Properties predicted by machine learning for materials that may not exist

PuH<sub>2</sub>CP<sub>2</sub>O<sub>6</sub> (C2/m) by ML-r²SCAN+U and HSE06 => strongest infrared line's intensity 1897 km/mol
Mg(NH<sub>3</sub>)<sub>2</sub>Cl<sub>2</sub> (diamminemagnesium chloride) (Pnma) by ML-r²SCAN+rVV10 and r²SCAN => strongest infrared line's intensity 439 km/mol
ZnMgCr<sub>4</sub>Se<sub>8</sub> (F-43m) by ML-r²SCAN and HSE06 => strongest infrared line's intensity 1475 km/mol
Ca3(AsO4)2 (C2/c) by ML-r2SCAN meta-GGA => strongest infrared line's intensity 911 km/mol
CsSb<sub>2</sub>S<sub>4</sub> (P-1) by ML-r2SCAN meta-GGA => strongest infrared line's intensity 771 km/mol
CaB<sub>3</sub>O<sub>5</sub>(OH) (Pna2<sub>1</sub>) by ML-r2SCAN meta-GGA => strongest infrared line's intensity 1318 km/mol
PaON (C2/m) by ML-r2SCAN meta-GGA => strongest infrared line's intensity 1941 km/mol
K<sub>2</sub>NiF<sub>4</sub> (potassium tetrafluoronickelate) (I4/mmm) by ML-r²SCAN+U and HSE06 => strongest infrared line's intensity 385 km/mol
W2As2O7 (P1) by ML-r²SCAN+U and HSE06 => strongest infrared line's intensity 1746 km/mol
Gd<sub>3</sub>(BO<sub>3</sub>)<sub>2</sub>(OH)<sub>3</sub> (Cc) by ML-r2SCAN meta-GGA => strongest infrared line's intensity 1531 km/mol
NpFe<sub>8</sub>Bi<sub>6</sub>O<sub>24</sub> (Pnnm) by ML-r2SCAN meta-GGA => strongest infrared line's intensity 4564 km/mol
GeTa<sub>2</sub>O<sub>6</sub> (R3m) by ML-r2SCAN meta-GGA => strongest infrared line's intensity 3064 km/mol
TlBTeS (I212121) by ML-r2SCAN meta-GGA => strongest infrared line's intensity 471 km/mol
Sr3Al2WO9 (P-3m1) by ML-r2SCAN meta-GGA => strongest infrared line's intensity 4235 km/mol
CuZn<sub>2</sub>GaS<sub>4</sub> (I-42m) by ML-r2SCAN meta-GGA => strongest infrared line's intensity 757 km/mol
LiUO2(PO4) (P-1) by ML-r2SCAN meta-GGA => strongest infrared line's intensity 1593 km/mol
Na<sub>3</sub>BSb<sub>2</sub> (C2/c) by ML-r²SCAN+rVV10 and r²SCAN => strongest infrared line's intensity 894 km/mol
K<sub>2</sub>LiBr<sub>3</sub> (P2<sub>1</sub>) by ML-r²SCAN+rVV10 and r²SCAN => strongest infrared line's intensity 123 km/mol
Mn(SCN)2·4H2O (P21/c) by ML-r²SCAN+U and HSE06 => strongest infrared line's intensity 1620 km/mol
Ca3Pd2O6 (C2/c) by ML-r2SCAN meta-GGA => strongest infrared line's intensity 1049 km/mol
SnPdF<sub>6</sub> (R-3) by ML-r²SCAN+U and HSE06 => strongest infrared line's intensity 844 km/mol
Sb<sub>2</sub>Se<sub>2</sub>S (R3m) by ML-r2SCAN meta-GGA => strongest infrared line's intensity 3389 km/mol
Bi6SeO12 (R-3) by ML-r2SCAN meta-GGA => strongest infrared line's intensity 4554 km/mol
HfCN (C2/m) by ML-r2SCAN meta-GGA => strongest infrared line's intensity 1190 km/mol